Estimates for ideal, clean interfaces

{"compound": "ScVO4(101) [I41/amd]/AlAs(110) [F-43m] junction", "method": "ML-r2SCAN+rVV10", "work of separation per unit area [J/m²]": 0.8}
{"compound": "AuBr(001) [P42/ncm]/NiF2(100) [P42/mnm] junction", "method": "ML-r2SCAN+rVV10", "work of separation per unit area [J/m²]": 0.18}
{"compound": "F-43m InP(100) on Fm-3m Rb2Se(110)", "method": "ML-r2SCAN+rVV10", "work of separation per unit area [J/m²]": 0.67}
{"compound": "Tl(0001) on LiF(110) (rock salt structure)", "method": "ML-r2SCAN+rVV10", "remark": "this method failed a lab check: a work of adhesion's change between two substrates", "interface separation energy [J/m²]": 0.35}
{"compound": "YPd3(111) [Pm-3m]/In(101) [I4/mmm] junction", "method": "ML-r2SCAN+rVV10", "work of separation per unit area [J/m²]": 2.34}
{"compound": "NbAs(103) [I41md]/Al2O3(100) [C2/m] junction", "method": "ML-r2SCAN+rVV10", "remark": "this method failed a lab check: work of separation", "work of separation per unit area [J/m²]": 0.37}
{"compound": "Cu(100) [Fm-3m]/CaAg(111) [Cmcm] junction", "method": "ML-r2SCAN+rVV10", "work of separation per unit area [J/m²]": 2.17}
{"compound": "Ca3WO6(001) [P21/c]/AgAlS2(101) [I-42d] junction", "method": "ML-r2SCAN+rVV10", "work of separation per unit area [J/m²]": 1.27}
{"compound": "NiAl(110) [Pm-3m]/BaNbO3(110) [Pm-3m] junction", "method": "ML-r2SCAN+rVV10", "work of separation per unit area [J/m²]": 1.52}
{"compound": "P63/mmc Sm(0001) on Pm-3m Cu3Au(110)", "method": "ML-r2SCAN+rVV10", "work of separation per unit area [J/m²]": 3.17}
{"compound": "TaB(010) [Cmcm]/Ni3Sn4(100) [C2/m] junction", "method": "ML-r2SCAN+rVV10", "work of separation per unit area [J/m²]": 4.5}
{"compound": "SmRh(110) [Pm-3m]/Rb2Se(110) [Fm-3m] junction", "method": "ML-r2SCAN+rVV10", "remark": "this method failed a lab check: work of separation", "work of separation per unit area [J/m²]": 0.78}
{"compound": "MoC(11-20) [P-6m2]/TaNi3(001) [Pmmn] junction", "method": "ML-r2SCAN+rVV10", "work of separation per unit area [J/m²]": 4.41}
{"compound": "CuS(0001) [P63/mmc]/Cu2GeTe3(101) [Imm2] junction", "method": "ML-r2SCAN+rVV10", "work of separation per unit area [J/m²]": 1.07}
{"compound": "Mo(110) on Li2O(111) (antifluorite structure)", "method": "ML-r2SCAN+rVV10", "remark": "this method failed a lab check: a work of adhesion's change between two substrates", "interface separation energy [J/m²]": 0.81}
{"compound": "I4/mcm Hf2Si(101) on Im-3m W(110)", "method": "ML-r2SCAN+rVV10", "work of separation per unit area [J/m²]": 4.24}
{"compound": "I4/mmm MoSi2(001) on P21/c TaON(100)", "method": "ML-r2SCAN+rVV10", "remark": "this method failed a lab check: work of separation", "work of separation per unit area [J/m²]": 1.99}
{"compound": "ThSe(100) [Fm-3m]/VB(010) [Cmcm] junction", "method": "ML-r2SCAN+rVV10", "work of separation per unit area [J/m²]": 2.58}
{"compound": "LaNi2(100) [Fd-3m]/SrNbO3(101) [Pnma] junction", "method": "ML-r2SCAN+rVV10", "work of separation per unit area [J/m²]": 2.11}
{"compound": "Pd3Sn(110) [Pm-3m]/Ba2MgWO6(110) [Fm-3m] junction", "method": "ML-r2SCAN+rVV10", "remark": "this method failed a lab check: work of separation", "work of separation per unit area [J/m²]": 1.19}
{"compound": "LaRh(010) [Cmcm]/Ca3SnO(110) [Pm-3m] junction", "method": "ML-r2SCAN+rVV10", "remark": "this method failed a lab check: work of separation", "work of separation per unit area [J/m²]": 0.9}
{"compound": "PtSn(10-10) [P63/mmc]/Sr2TiO4(110) [I4/mmm] junction", "method": "ML-r2SCAN+rVV10", "remark": "this method failed a lab check: work of separation", "work of separation per unit area [J/m²]": 0.73}
{"compound": "Cr3C2(100) [Pnma]/Ni2Ge(101) [Pnma] junction", "method": "ML-r2SCAN+rVV10", "work of separation per unit area [J/m²]": 4.07}
{"compound": "P63/mmc Co(10-11) on P42/mnm IrO2(101)", "method": "ML-r2SCAN+rVV10", "work of separation per unit area [J/m²]": 3.44}